Approximate values from a learned model for real and hypothetical materials.

We ran ML-r2SCAN on B18C26Co56 glass (remark: a learned potential made the glass; the modulus is about 15% above a fully relaxed glass's) and found that its Young modulus is 194 GPa.
When Zr0.46Y0.41Nb0.07Mg0.06O1.77 glass is calculated with ML-r²SCAN+rVV10 (remark: a learned potential made the glass), the Young modulus is 126 GPa.